Within ML-r²SCAN, Pt3TiO8 (No. 166) (remark: without LO-TO splitting) is found to have a highest phonon wavenumber at q = 0 (without LO–TO splitting) of 641 cm^-1.

Within ML-r2SCAN+rVV10 with HSE06 band edges, I4/mmm TiAl3(112) on P42/mnm MgSb2O6(100) (remark: this method failed a lab check) is found to have an electron barrier height of -0.3 eV.

Within ML-r²SCAN, RhPtIn (No. 216) is found to have a modulus of rigidity of 40 GPa.

SrIrCl6 (No. 15) was studied in ML-r2SCAN+rVV10, where its electron effective mass equals 14 m0.

a (22-1)-oriented Fe10O11 surface (No. 5) was studied in ML-r²SCAN, where its γ_surf equals 0.9 J m-2.

a (01-12)-oriented Zn2ScGaS5 surface (No. 160) was studied in ML-r²SCAN, where its energy of hydrogen adsorption with the regularized-restored SCAN (r²SCAN) functional equals 0.5 eV.

CdGaF5 (No. 19) was studied in ML-r2SCAN+U, where its modulus of rigidity equals 28 GPa.

Within ML-r2SCAN+rVV10 with HSE06 band edges, SrAl4O7 (100) covered by TaAs (001) (remark: this method failed a lab check) is found to have an electron barrier height of 1.0 eV.